Estimates for ideal, clean interfaces

hexagonal AuSn (0001) on top of cubic ErMg (110) / surrogate r²SCAN+rVV10 / interface separation energy 2.87 J m-2
cubic Li (110) on top of orthorhombic Pt₂Ge₃ (100) / surrogate r²SCAN+rVV10 / interface separation energy 2.4 J m-2
R-3c Ni3C(01-12) on P63/mmc Na3As(0001) / surrogate r²SCAN+rVV10 (remark: this method failed a lab check: work of separation) / interface separation energy 1.77 J m-2
SiC (112̄0) (4H structure) covered by NiAl (110) / surrogate r²SCAN+rVV10 (remark: this method failed its lab check) / work of interfacial separation per unit area 2.38 J m-2
P4/mmm FePt(101) on P-3m1 SrMg2N2(0001) / surrogate r²SCAN+rVV10 (remark: this method failed a lab check: work of separation) / interface separation energy 1.53 J m-2
hexagonal Cr₂AlC (101̄0) on top of tetragonal PdHg (110) / surrogate r²SCAN+rVV10 / interface separation energy 1.66 J m-2
hexagonal Ti₂AlC (0001) on top of TaN (101̄1) [P6̄2m] / surrogate r²SCAN+rVV10 / interface separation energy 4.31 J m-2
Sr-terminated SrZrO₃ (101) (orthorhombic perovskite structure) covered by Be (0001) / surrogate r²SCAN+rVV10 (remark: this method failed a lab check: a work of adhesion's change between two substrates) / work of interfacial separation per unit area 0.97 J m-2
hexagonal CdS (101̄0) on top of hexagonal CaAgP (101̄0) / surrogate r²SCAN+rVV10 / interface separation energy 1.47 J m-2
tetragonal Hf₂Si (001) on top of cubic CaSe (100) / surrogate r²SCAN+rVV10 (remark: this method failed a lab check: work of separation) / interface separation energy 1.24 J m-2
P63/mmc La(0001) on Fm-3m Ca(110) / surrogate r²SCAN+rVV10 / interface separation energy 1.3 J m-2
orthorhombic Pd₃Te₂ (010) on top of cubic RuS₂ (100) / surrogate r²SCAN+rVV10 (remark: this method failed a lab check: work of separation) / interface separation energy 1.6 J m-2
orthorhombic BaZnF₄ (010) on top of tetragonal Ba₂PbO₄ (001) / surrogate r²SCAN+rVV10 / interface separation energy 0.78 J m-2
cubic SrPd₂ (110) on top of cubic LaPt₂ (110) / surrogate r²SCAN+rVV10 / interface separation energy 3.23 J m-2
Pm-3m NiAl(110) on P3121 Te(10-10) / surrogate r²SCAN+rVV10 (remark: this method failed a lab check: work of separation) / interface separation energy 1.34 J m-2
TiAl(101) on NbB(010) (CrB structure) / surrogate r²SCAN+rVV10 (remark: this method has passed no lab check, and failed one on pairs that react) / work of interfacial separation per unit area 4 J m-2
cubic YPo (100) on top of rhombohedral Ni₃C (101̄4) / surrogate r²SCAN+rVV10 / interface separation energy 2.54 J m-2
tetragonal Cu₂CdGeSe₄ (001) on top of tetragonal Ba₂ZrO₄ (001) / surrogate r²SCAN+rVV10 / interface separation energy 0.76 J m-2
P6/mmm ZrB2(0001) on Fm-3m HoS(100) / surrogate r²SCAN+rVV10 / interface separation energy 2.32 J m-2
Pm-3m LaSn3(110) on F-43m InP(110) / surrogate r²SCAN+rVV10 (remark: this method failed a lab check: work of separation) / interface separation energy 1.05 J m-2
orthorhombic WP₂ (111) on top of cubic TiN (100) / surrogate r²SCAN+rVV10 / interface separation energy 1.81 J m-2
orthorhombic Ba₂ZnAs₂ (010) on top of orthorhombic BiF₃ (100) / surrogate r²SCAN+rVV10 / interface separation energy 1.15 J m-2
Pm-3n W(110) on Pnma LaYO3(001) / surrogate r²SCAN+rVV10 (remark: this method failed a lab check: work of separation) / interface separation energy 2.37 J m-2
P6/mmm ScB2(11-20) on C2/c Y2MoO6(100) / surrogate r²SCAN+rVV10 (remark: this method failed a lab check: work of separation) / interface separation energy 2.53 J m-2
cubic YMg (100) on top of monoclinic Ni₃Sn₄ (001) / surrogate r²SCAN+rVV10 / interface separation energy 2.54 J m-2
P4/mmm TiAl(001) on F-43m AlSb(100) / surrogate r²SCAN+rVV10 (remark: this method failed a lab check: work of separation) / interface separation energy 3.27 J m-2
cubic HoHg (100) on top of cubic Pt (100) / surrogate r²SCAN+rVV10 / interface separation energy 5.24 J m-2
cubic Ni₃Si (110) on top of trigonal BaMg₂As₂ (0001) / surrogate r²SCAN+rVV10 (remark: this method failed a lab check: work of separation) / interface separation energy 2.33 J m-2
tetragonal V₅Si₃ (101) on top of cubic ErMg (111) / surrogate r²SCAN+rVV10 / interface separation energy 3.19 J m-2
cubic MgRh₂O₄ (100) on top of tetragonal PrOBr (001) / surrogate r²SCAN+rVV10 / interface separation energy 1.39 J m-2
tetragonal Y₂BiO₂ (101) on top of hexagonal Ru (0001) / surrogate r²SCAN+rVV10 / interface separation energy 1.93 J m-2
Fm-3m Co2FeSi(111) on Fddd Ag2SO4(111) / surrogate r²SCAN+rVV10 (remark: this method failed a lab check: work of separation) / interface separation energy 1.64 J m-2